A fitted model's guesses for possibly hypothetical materials.

| Crystal | Space group | Method | Remark | Result |
|---|---|---|---|---|
| PdCoO2 (01-12) deposited on LiC (112), lattice match 2 | - | ML-r2SCAN+rVV10 | this method failed a lab check | work of separation 1.25 J/m² |
| In3Al5N8 | Pm | ML-HSE06 | - | predicted band gap 2.97 eV |
| NiSn(BO3)2 | P2/c | ML-r²SCAN | - | energy of formation -2.10 eV/atom |
| C18H16 | C2/c, no. 15 | ML-r2SCAN+rVV10 | - | shear modulus 5.2 GPa |